Li2Sr3(O2)4 (C2/c); ML-DFT-r2SCAN; electronic permittivity by r2SCAN: 2.99
monoclinic Rh3Pt8V3Ti4Mg (Pm); ML-DFT-r2SCAN; plasma frequency: 2.30 eV
rhombohedral Zn16CuY2 (R3m); ML-DFT-r2SCAN; shear modulus: 58 GPa
amorphous Si50Zr50 oxynitride with 47% N; ML-r²SCAN+rVV10 (remark: a learned potential made the glass); formation energy: -2.34 eV/atom
Ge/In0.5625Al0.4375P on Ge(001); ML-HSE06 + SOC (remark: this method failed a lab check); hole barrier from the first layer into the second: 1.23 eV
tetragonal ScY4S4 (I4/m); ML-DFT-r2SCAN; energy of formation: -1.99 eV/atom
Gd3Si5 on AlGaN2(000-1); ML-DFT-r2SCAN; interface energy: 0.43 J/m²
tetragonal Cr5SiB2 (I4/mcm), migration of the Cr vacancy, path: the easiest; ML-r²SCAN on a learned potential's paths; migration barrier: 2.38 eV
Au2SbAsTe2 (P21/c), interstitial Na; an ML model of the study of a defect (r²SCAN+rVV10, against HSE06's band edges) (remark: further charges may be stable); defect's formation energy in mid-gap, under the growth that favours it: 1.00 eV
trigonal Zr4GaS8 (P312); ML-DFT-PBEsol; energy of formation: -1.48 eV/atom
ZrSi2(001) on SrS(100), lattice match 2; ML-r²SCAN+rVV10 with HSE06 band edges (remark: this method failed a lab check); electron barrier: 1.29 eV
Mg3Rh2H12 (R3m); ML-DFT-r2SCAN; static permittivity: 12.0
monoclinic NiSr2As2 (C2/m), (13-1) slab; ML-r²SCAN+rVV10; surface energy: 0.80 J/m2
HfB2 on β-Ga2O3(100); ML-r²SCAN with HSE06 band edges (remark: this method failed a lab check); electron barrier: 0.21 eV
Hf2Ga on CdSe(0001); ML-DFT-r2SCAN; interface energy: -0.31 J/m²
triclinic Li3K2CsGe3As8 (P1); ML-r²SCAN+rVV10; mean lattice thermal conductivity with one isotope of each element at 300 K by the Boltzmann equation in r2SCAN: 0.67 W/(m K)